Machine-learning estimates for known or invented materials (not calculations)

Calculations on Ti on Be's site in Be2ZnPo3 in Fdd2 with ML-r2SCAN with HSE06 band edges (remark: further charges may be stable) yield a donor level (+1/0) above Ev of 0.38 eV.